Machine-learning estimates, not calculations

| formula | method | remark | work of separation [J/m²] |
|---|---|---|---|
| paraelectric BaAl₂O₄(0001) covered by hexagonal LaCu₂(0001) | ML-predicted r2SCAN+rVV10 | this method failed a lab check: work of separation | 1.61 |
| rhombohedral RbLaSe₂(0001) covered by trigonal ZrSe₂(0001) | ML-predicted r2SCAN+rVV10 | - | 0.26 |
| rhombohedral BaGeF₆(01-12) covered by η′-Cu₆Sn₅(100) | ML-predicted r2SCAN+rVV10 | this method failed a lab check: work of separation | 0.46 |
| orthorhombic BaSiO₃(001) covered by tetragonal PaAs₂(001) | ML-predicted r2SCAN+rVV10 | this method failed a lab check: work of separation | 0.6 |
| Ir(111) deposited on CaTiO₃(100) | ML-predicted r2SCAN+rVV10 | this method failed a lab check: a work of adhesion's change between two substrates | 1.06 |
| Ta(110) deposited on Ta-terminated Ta₂AlC(0001) | ML-predicted r2SCAN+rVV10 | this method has passed no lab check, and failed one on pairs that react | 5.68 |
| Fm-3m Rh(111) on F-43m InP(111)B | ML-predicted r2SCAN+rVV10 | this method failed a lab check: work of separation | 3.7 |
| tetragonal BaZrN₂(001) covered by tetragonal Nb₄N₅(001) | ML-predicted r2SCAN+rVV10 | this method failed a lab check: work of separation | 1.34 |
| hexagonal Hf(0001) covered by C15 LuIr₂(110) | ML-predicted r2SCAN+rVV10 | - | 5.31 |
| bcc Mo(110) covered by C15 YRh₂(111) | ML-predicted r2SCAN+rVV10 | - | 3.78 |
| rhombohedral BaTiO₃(11-20) covered by hexagonal ZrB₂(10-11) | ML-predicted r2SCAN+rVV10 | this method failed a lab check: work of separation | 1.61 |
| Mg(0001) deposited on Ti-terminated CaTiO₃(010) | ML-predicted r2SCAN+rVV10 | this method failed a lab check: a work of adhesion's change between two substrates | 1.19 |
| orthorhombic Sr₂In₂O₅(100) covered by antiperovskite Ti₃InN(100) | ML-predicted r2SCAN+rVV10 | this method failed a lab check: work of separation | 4.87 |
| orthorhombic Ge₂ON₂(110) covered by orthorhombic perovskite NaMgF₃(101) | ML-predicted r2SCAN+rVV10 | - | 1.29 |
| cubic MgPd(110) covered by cubic LaSn₃(110) | ML-predicted r2SCAN+rVV10 | - | 1.7 |
| monoclinic BiVO₄(010) covered by cubic Mo₃Ga(100) | ML-predicted r2SCAN+rVV10 | this method failed a lab check: work of separation | 1.95 |
| P6/mmm TaB2(0001) on P63/mmc NbSe2(0001) | ML-predicted r2SCAN+rVV10 | - | 2.5 |
| α2-Ti₃Al(0001) covered by cubic AcH₂(110) | ML-predicted r2SCAN+rVV10 | - | 1.72 |
| chalcopyrite MgGeAs₂(110) covered by tetragonal MgSiAs₂(110) | ML-predicted r2SCAN+rVV10 | - | 1.51 |
| orthorhombic LaAsTe(001) covered by tetragonal MnGa(001) | ML-predicted r2SCAN+rVV10 | this method failed a lab check: work of separation | 1.79 |
| cubic Li₂AgSb(110) covered by hexagonal PtSn(10-10) | ML-predicted r2SCAN+rVV10 | this method failed a lab check: work of separation | 1.24 |
| rhombohedral Bi₂GeTe₄(0001) covered by trigonal BaMg₂Bi₂(0001) | ML-predicted r2SCAN+rVV10 | - | 0.35 |
| NiAl(110) deposited on OsO₂(110) | ML-predicted r2SCAN+rVV10 | this method has passed no lab check, and failed one on pairs that react | 2.54 |
| P4/mmm TaRu(111) on P6422 TaSi2(0001) | ML-predicted r2SCAN+rVV10 | - | 4.75 |
| Pa-3 CuS2(110) on Cmcm FeAl6(001) | ML-predicted r2SCAN+rVV10 | - | 2.95 |
| tetragonal TaMoN(001) covered by orthorhombic Pt₂Ge₃(100) | ML-predicted r2SCAN+rVV10 | - | 1.98 |
| α-MoB(001) covered by rock-salt PaN(100) | ML-predicted r2SCAN+rVV10 | - | 3 |
| orthorhombic InPO₄(001) covered by C49 ZrSi₂(021) | ML-predicted r2SCAN+rVV10 | this method failed a lab check: work of separation | 1.7 |
| cubic K₂Se(111) covered by cubic PbTe(110) | ML-predicted r2SCAN+rVV10 | - | 0.36 |
| CrB-type TaB(001) covered by cubic La(111) | ML-predicted r2SCAN+rVV10 | - | 3.28 |
| hexagonal NbB₂(10-11) covered by cubic YH₂(111) | ML-predicted r2SCAN+rVV10 | - | 2.01 |
| AgMg(110) deposited on NbB(010) | ML-predicted r2SCAN+rVV10 | this method has passed no lab check, and failed one on pairs that react | 2.61 |